Properties predicted by machine learning for materials that may not exist:

ML-r²SCAN run on melt-quenched amorphous cobalt-hafnium-iron-boron (57 at.% Co, 5 at.% Hf, 4 at.% Fe and 34 at.% B) (remark: a learned potential made the glass) finished: E_form = -0.10 eV atom⁻¹
ML-r²SCAN run on melt-quenched amorphous iron-zirconium-tantalum (67 at.% Fe, 23 at.% Zr and 10 at.% Ta) (remark: a learned potential made the glass) finished: E_form = 0.08 eV atom⁻¹
ML-r²SCAN run on melt-quenched amorphous iron-zirconium-boron (53 at.% Fe, 23 at.% Zr and 24 at.% B) (remark: a learned potential made the glass) finished: E_form = -0.09 eV atom⁻¹
ML-r²SCAN run on melt-quenched amorphous cobalt-zirconium-silicon (81 at.% Co, 9 at.% Zr and 10 at.% Si) (remark: a learned potential made the glass) finished: E_form = -0.06 eV atom⁻¹
ML-r²SCAN run on melt-quenched amorphous iron-aluminum-cobalt (69 at.% Fe, 27 at.% Al and 4 at.% Co) (remark: a learned potential made the glass) finished: E_form = -0.05 eV atom⁻¹
ML-r²SCAN+rVV10 run on glassy Sc₂₅.₄Ta₁₀.₄O₆₄.₂ (remark: a learned potential made the glass) finished: E_form = -3.55 eV atom⁻¹
ML-r²SCAN+rVV10 run on glassy germanium-antimony-phosphorus-tellurium (22 at.% Ge, 29 at.% Sb, 15 at.% P and 34 at.% Te) (remark: a learned potential made the glass) finished: E_form = 0.09 eV atom⁻¹
ML-r²SCAN+rVV10 run on amorphous Fe85P15 oxide (remark: a learned potential made the glass) finished: E_form = -2.18 eV atom⁻¹
ML-r²SCAN+rVV10 run on amorphous Ge33Sb6Se57Te4 (remark: a learned potential made the glass) finished: E_form = -0.17 eV atom⁻¹
ML-r²SCAN+rVV10 run on glassy Si₂₉.₂B₆.₂Ca₅.₈O₃₀N₂₈.₉ (remark: a learned potential made the glass) finished: E_form = -1.99 eV atom⁻¹
ML-r²SCAN+rVV10 run on glassy Zr₂₅.₅Lu₄.₅La₂.₄Hf₂.₁O₆₅.₅ (remark: a learned potential made the glass) finished: E_form = -3.72 eV atom⁻¹
ML-r²SCAN+rVV10 run on glassy Si₂₅.₉Al₉La₄.₃O₃₈.₂N₂₂.₅ (remark: a learned potential made the glass) finished: E_form = -2.36 eV atom⁻¹
ML-r²SCAN+rVV10 run on glassy zirconium-oxygen (94 at.% Zr and 6 at.% O, mass density 2.423 g cm⁻³) (remark: a learned potential made the glass) finished: E_form = -0.15 eV atom⁻¹
ML-r²SCAN+rVV10 run on glassy In₂₁W₇.₂Ge₃.₈Si₂.₄O₆₅.₆ (remark: a learned potential made the glass) finished: E_form = -2.00 eV atom⁻¹
ML-r²SCAN+rVV10 run on glassy Ga₃₈.₆Si₁.₂O₆₀.₂ (remark: a learned potential made the glass) finished: E_form = -2.03 eV atom⁻¹
ML-r²SCAN+rVV10 run on glassy Zn₂₉.₂W₇.₈In₄.₁O₅₈.₈ (remark: a learned potential made the glass) finished: E_form = -1.80 eV atom⁻¹
ML-r²SCAN+rVV10 run on amorphous Y64Zr16Al13Hf7 oxynitride with 12% N (remark: a learned potential made the glass) finished: E_form = -3.46 eV atom⁻¹
ML-r²SCAN+rVV10 run on glassy iron-carbon-oxygen-hydrogen (15 at.% Fe, 7 at.% C, 8 at.% O and 70 at.% H, mass density 2.290 g cm⁻³) (remark: a learned potential made the glass) finished: E_form = -0.09 eV atom⁻¹
ML-r²SCAN run on melt-quenched amorphous iron-nickel-niobium-cobalt (52 at.% Fe, 32 at.% Ni, 11 at.% Nb and 5 at.% Co) (remark: a learned potential made the glass) finished: E_form = 0.06 eV atom⁻¹
ML-r²SCAN+rVV10 run on glassy Si₃₁.₈Mg₃.₁O₆₁.₈N₃.₃ (remark: a learned potential made the glass) finished: E_form = -2.84 eV atom⁻¹
ML-r²SCAN+rVV10 run on glassy Si₂₄.₂Ca₇.₅P₂.₅B₁.₄O₆₄.₃ (remark: a learned potential made the glass) finished: E_form = -3.00 eV atom⁻¹
ML-r²SCAN run on glassy tungsten-silicon-boron (51 at.% W, 11 at.% Si and 38 at.% B) (remark: a learned potential made the glass) finished: E_form = 0.05 eV atom⁻¹
ML-r²SCAN+rVV10 run on glassy Ga₁₉.₈Hf₁₃.₃In₉.₉O₂₈.₅N₂₈.₅ (remark: a learned potential made the glass) finished: E_form = -1.69 eV atom⁻¹
ML-r²SCAN+rVV10 run on glassy Si₂₆.₄Lu₆.₃Sr₂.₅O₆₄.₈ (remark: a learned potential made the glass) finished: E_form = -3.13 eV atom⁻¹
ML-r²SCAN+rVV10 run on amorphous In58As20Si17P5 oxide (remark: a learned potential made the glass) finished: E_form = -2.03 eV atom⁻¹
ML-r²SCAN+rVV10 run on glassy Si:H (92 at.% Si and 8 at.% H, mass density 2.199 g cm⁻³) (remark: a learned potential made the glass) finished: E_form = 0.27 eV atom⁻¹
ML-r²SCAN+rVV10 run on amorphous B41O32N27 at 1.821 g/cm³ (remark: a learned potential made the glass) finished: E_form = -1.50 eV atom⁻¹
ML-r²SCAN+rVV10 run on glassy Si₂₂.₂Y₁₉.₇O₂₆.₈N₃₁.₄ (remark: a learned potential made the glass) finished: E_form = -2.36 eV atom⁻¹
ML-r²SCAN+rVV10 run on glassy Al₂₀La₆.₈Zr₆Ti₄.₉O₆₂.₂ (remark: a learned potential made the glass) finished: E_form = -3.43 eV atom⁻¹
ML-r²SCAN+rVV10 run on glassy platinum-boron-nitrogen-hydrogen (49 at.% Pt, 30 at.% B, 17 at.% N and 4 at.% H, mass density 3.094 g cm⁻³) (remark: a learned potential made the glass) finished: E_form = -0.11 eV atom⁻¹
ML-r²SCAN+rVV10 run on glassy antimony-selenium-sulfur (26 at.% Sb, 23 at.% Se and 51 at.% S) (remark: a learned potential made the glass) finished: E_form = -0.06 eV atom⁻¹
ML-r²SCAN+rVV10 run on glassy Al₂₇.₃Hf₁₀.₆O₆₂.₁ (remark: a learned potential made the glass) finished: E_form = -3.38 eV atom⁻¹